ML-HSE06 gives triclinic KF4 in P1 a predicted band gap with spin-orbit coupling of 3.8 eV. ML-r2SCAN+rVV10 gives orthorhombic Li2GeSe2S(1 1 0) surface in Cmc21 (from the bulk band edges) an electron affinity of 3.8 eV. ML-r2SCAN gives tetragonal SiRu9Ge2 in P4/mmm an elastic constant (C33) of 405 GPa. ML-r2SCAN gives orthorhombic IrRuPdZr in Pmmm an interband ε2 (0.5 eV) of 57. ML-r2SCAN gives monoclinic GdRb2O3 in C2/m a magnetic moment of 0.98 μB/atom. ML-r2SCAN predicts that Mg2AlSb5S4O28 in R-3 has a hole polaron mass of 18 m_e. ML-HSE06 gives orthorhombic AgRb2As(1 0 0) surface in Cmcm (from the bulk band edges) an electron affinity of 0.3 eV. ML-r2SCAN+U predicts that monoclinic Mo3Rb2CsF12 in C2 has a distance to the next valence band of its spin of 0.11 eV. ML-r2SCAN predicts that Cs2Pt(NO3)5 in P3221 has a strongest infrared line's intensity of 4141 km/mol. ML-r2SCAN+rVV10 gives Ag14Ge10Sb48Te28 glass (remark: a learned potential made the glass) a mean coordination of 4. ML-r2SCAN+rVV10 with HSE06 band edges gives the AgCuS(010)/BaCu2O2(001) heterointerface a conduction offset (film less substrate) of -1.4 eV. ML-r2SCAN gives rhombohedral InSc3O6 in R-3 a highest polar longitudinal frequency of 711 cm-1.